compound	symmetry	case	method	remark	result
TiAl3 contact to 6H-SiC(0001)	-	-	ML-r2SCAN with HSE06 band edges	this method failed a lab check	electron barrier 0.95 eV
B6P(0001) (R-3m) on Zn2PN3(100) (Cmc21)	-	-	ML-r2SCAN+rVV10 with HSE06 band edges	-	valence offset (film less substrate) 1.07 eV
SnMg3	Cmcm	Mg diffusion via vacancies, path: the easiest	ML-r2SCAN on a learned potential's paths	-	migration barrier 0.34 eV
a-Hf0.62Y0.23Si0.15O1.885	-	-	ML-r2SCAN with HSE06's shift	a learned potential made the glass; this method failed a lab check	predicted Tauc gap 5.65 eV